Neural-network predictions for real and hypothetical materials (not first-principles results).

With ML-r2SCAN, we obtain for BaSrAg4Ge2S8 (P-1) a bulk elastic modulus of 44 GPa.
With ML-r2SCAN, we obtain for a neutral La monovacancy (V_La) in CaLaCrGe₂ (C2/m, no. 12) (La-rich) a defect formation energy of 3.5 eV.
Calculations on the TaNiGe₂(112) surface (P4/nmm, no. 129) with ML-r2SCAN yield an E_ads(O) from r2SCAN of -1.2 eV.
Calculations on the BiTa₂P₇F₂₄(112̄0) surface (R3m, no. 160) with ML-r²SCAN+rVV10 yield an ionization potential of 6.1 eV.
Calculations on Sr₂Ba₃Ga₂ (C2/m, no. 12) with ML-r2SCAN yield a predicted band-gap energy of 0.0 eV.
With ML-r2SCAN, we obtain for Y₃PO₇ (C222₁, no. 20) a ΔHf of -3.5 eV/atom.
Calculations on K₃TbSi₂Te₇ (P6₃/mcm, no. 193) with ML-r2SCAN yield a ΔHf of -0.9 eV/atom.
With an ML model of a learned potential, we obtain for amorphous Ge18Te17Se65 a volumetric mass density of 4.3 g/cm³.
Calculations on Nb4SnAl (R3m) with ML-r2SCAN yield a ΔHf of -0.2 eV/atom.
Calculations on Nb₂C (diniobium carbide) (P3̄m1, no. 164) with ML-r2SCAN yield a direction-averaged coefficient of linear thermal expansion (CLTE) at 300 K of 5 ppm/K.
Calculations on BaLaAuO3 (Cmcm) with ML-r2SCAN yield an isotopically pure average lattice thermal conductivity at 300 K (r2SCAN, BTE) of 2.5 W m-1 K-1.
Calculations on Sc₄Rh₃Ag (R3̄m, no. 166) with ML-r2SCAN yield a ΔHf of -0.8 eV/atom.
Calculations on the SrTi₀.₇₅Ge₀.₂₅O₃–BaTi₀.₇₅Ge₀.₂₅O₃ heterointerface grown on SrTiO₃(001) with an ML model of a dielectric-dependent hybrid + SOC (remark: this method failed a lab check) yield a valence band offset of SrTi₀.₇₅Ge₀.₂₅O₃ with respect to BaTi₀.₇₅Ge₀.₂₅O₃ of -0.1 eV.
Calculations on SrCa5Zn4 (P4/mmm) with ML-r2SCAN yield a bulk elastic modulus of 28 GPa.
With ML-r2SCAN, we obtain for CeO(SeO₄) (C2/c, no. 15) a predicted band-gap energy of 2.0 eV.
With ML-r²SCAN+rVV10, we obtain for Gd(SH)₂Br (P1, no. 1) a predicted band-gap energy of 2.6 eV.
With ML-r2SCAN, we obtain for Ta₂Ni (I4/mcm, no. 140) a room-temperature resistivity of 43 micro-ohm cm.
With ML-r2SCAN, we obtain for (Eu,Lu)Ox-inserted amorphous SiO₂/HfO₂ at a cation dose of 10.9×10¹⁴ cm⁻² (50% Eu, 50% Lu) (remark: a learned potential made the glass; this method failed a lab check; the HfO2 is largely crystalline) a shift in threshold voltage of -0.35 V.
With an ML model of a dielectric-dependent hybrid + SOC, we obtain for the YLuO₃–Sr₀.₅Pb₀.₅TiO₃ heterointerface grown on Ba₀.₅Pb₀.₅TiO₃(001) (remark: this method failed a lab check) a conduction band offset of Sr₀.₅Pb₀.₅TiO₃ with respect to YLuO₃ of -3.2 eV.
Calculations on BaSi₂Se₅ (I4̄2d, no. 122) with ML-r²SCAN+rVV10 yield a predicted band-gap energy of 2.6 eV.
With ML-r²SCAN+D4, we obtain for Ni5GeBi (I4/mmm) a bulk elastic modulus of 152 GPa.
With ML-r2SCAN, we obtain for Zn₂Ga₃Pt₅ (P1, no. 1) an unscreened plasma frequency of 4.5 eV.
With ML-r²SCAN with HSE06 band edges, we obtain for Al substituting for Sn (Al_Sn) in Ca₆SnO₈ (Fm3̄m, no. 225) (under the most favorable growth conditions for the defect) (remark: further charges may be stable) a ΔHf (EF = E_VBM + Eg/2) of 1.0 eV.
Calculations on amorphous Ge73La13Hf8C6 oxide with ML-r²SCAN with HSE06's shift (remark: a learned potential made the glass; this method failed a lab check) yield a predicted optical gap E_opt from Tauc extrapolation of 4.9 eV.
With ML-r2SCAN, we obtain for Ti₅Nb₅Co₂ (Cmmm, no. 65) an unscreened plasma frequency of 3.5 eV.
With ML-r²SCAN+U, we obtain for the V–La antisite pair in orthorhombic perovskite lanthanum vanadite (charge: 0) a defect formation energy E_form of a closely spaced antisite pair of 4.2 eV.
With ML-r²SCAN+U and HSE06, we obtain for Rb₂MnF₅ (P4/mmm, no. 123) a static relative permittivity of 5.7.
With ML-r2SCAN, we obtain for a neutral Se monovacancy (V_Se) in LiBa₂BiSe (P6₃/mmc, no. 194) (Se-rich) a defect formation energy of 5.1 eV.
Calculations on Y₂CuGa₃ (Fmmm, no. 69) with ML-r2SCAN yield a ΔHf of -0.7 eV/atom.
With an ML model of the study of a defect (r²SCAN, against HSE06's band edges, with one trapped carrier's self-interaction removed), we obtain for Br substituting for S (Br_S) in CaAgAsS₃ (P2₁3, no. 198) (remark: further charges may be stable) a defect formation energy (DFE) with EF at the center of the band gap, under defect-favoring growth conditions of 1.3 eV.
With ML-r2SCAN, we obtain for BeFe₃Co₆Si₆ (P31m, no. 157) a room-temperature resistivity of 18 micro-ohm cm.
With ML-r2SCAN, we obtain for the NaInGe(110) surface (F4̄3m, no. 216) a work function φ of 3.3 eV.